# A fitted model's guesses for materials that may not exist (not calculations)

Within ML-r2SCAN+D3, Ge₂₄S₇₆ glass (remark: a learned potential made the glass) is found to have an E_form of -0.18 eV per atom. the cubic Cu₃Au(110)/orthorhombic Sb₂S₃(101) contact was studied in ML-r2SCAN+rVV10 with HSE06 band edges (remark: this method failed a lab check), where its n-SBH equals 0.64 eV. Within an ML model of the study of a defect (r2SCAN+rVV10, against HSE06's band edges, with one trapped carrier's self-interaction removed), the Brᵢ defect in AlLaSi₂S₆ (space group R3, rhombohedral) (remark: further charges may be stable) is found to have a formation energy of the defect with the Fermi level at mid-gap, under growth conditions that favour it of 1.83 eV. Within ML-r2SCAN meta-GGA, BaSr2(PO4)2 (space group P21/c) (remark: without LO-TO splitting) is found to have a highest phonon wavenumber at q = 0 (without LO–TO splitting) of 1090 cm⁻¹.